Properties predicted by machine learning for real and hypothetical materials:

Within ML-r2SCAN with HSE06 band edges, a S dopant on a P site in LaMg₃P₃ (lanthanum magnesium phosphide) in P6₃/mmc (under the most favorable growth conditions for the defect) (remark: further charges may be stable) is found to have a defect formation energy with EF halfway between the VBM and CBM of -0.20 eV. The (203̄) facet of CaSiO₃ in C2/m was studied in ML-r2SCAN+U+rVV10, where its surface formation energy equals 1.00 J m-2. BaNiO₂ (barium nickel oxide) in R3̄m was studied in ML-HSE06, where its ε_inf equals 4.11. Within ML-r2SCAN+rVV10, a-TiGeOH (atomic ratio Ti:Ge:O:H = 37:46:7:10, mass density 2.879 g cm⁻³) (remark: a learned potential made the glass) is found to have a ΔEf of -0.31 eV/atom. An Al vacancy in AgAlOS in Cc was studied in ML-r2SCAN+rVV10 with HSE06 band edges (remark: further charges may be stable), where its transition level ε(0/-1) measured from the VBM equals 1.04 eV. Cd2AlF7 in Pnma was studied in ML-r²SCAN, where its predicted electronic band gap equals 4.71 eV. Within ML-r2SCAN with HSE06 band edges, the Ti₅Te₄/GaN(0001̄) interface (remark: this method failed a lab check) is found to have a Schottky barrier to the conduction band of 0.56 eV. Within ML-r2SCAN with HSE06's shift, a-Si–B–Nb–O (17.8 at.% Si, 11 at.% B, 5.5 at.% Nb and 65.8 at.% O) (remark: a learned potential made the glass; this method failed a lab check) is found to have a predicted optical gap E_opt from Tauc extrapolation of 5.01 eV. The (103) facet of CrMn₂GeC in I4/mcm was studied in ML-r²SCAN, where its work function Φ equals 4.22 eV. Within ML-r²SCAN, the (010) surface of Gd15Th5Ag8 in Imm2 is found to have a work function Φ of 3.16 eV. Within ML-r²SCAN, amorphous SiO2/HfO2 with an oxide layer of 50% Ba and 50% Sr (remark: a learned potential made the glass; this method failed a lab check; the HfO2 is largely crystalline) is found to have a threshold voltage shift of -1.289 V. The (100) facet of Cs₄Bi₃SbF₁₆ in Pm was studied in ML-GGA-PBEsol, where its surface formation energy equals 0.17 J m-2. Within ML-r²SCAN, a-Si–Y–Al–O–N (23.4 at.% Si, 12.9 at.% Y, 2.7 at.% Al, 42.7 at.% O and 18.3 at.% N) (remark: a learned potential made the glass) is found to have a predicted band gap (tail states included) of 3.64 eV. Within ML-r2SCAN+rVV10, GeH₂F₂ in P2₁ is found to have an effective mass of electrons of 1.04 mₑ. Within ML-DD-RSH-CAM, an Er dopant on a Li site in LiInMo₃O₈ (lithium indium molybdenum oxide) in P3m1 (remark: further charges may be stable; 4f levels left out) is found to have a transition level ε(+1/0) measured from the VBM of 2.54 eV. Within ML-r²SCAN, a neutral Bi vacancy in intermetallic KSnBi in R3m (under bismuth-rich conditions) is found to have a defect formation enthalpy ΔHf of 1.69 eV.